Learned estimates of DFT results (not first-principles results):

ordered Hg0.5Zn0.5As2 in #1, neutral Zn vacancy, under zinc-rich conditions by ML-r²SCAN+rVV10 -> defect formation energy 1.91 eV
LiIn4Al3As6Te2 in #115, neutral Te vacancy, under tellurium-rich conditions by ML-r²SCAN+rVV10 -> defect formation energy 2.30 eV